{"formula": "tetragonal LiEuSe2O8", "sg": "P4/mmm", "xc": "ML-r2SCAN shifted to the HSE06 gap", "refractive index at 589 nm (across c)": 1.75}